ML-r²SCAN with HSE06 band edges gives HfSn on Ge(001) (remark: this method failed a lab check) an n-type SBH of 0.48 eV.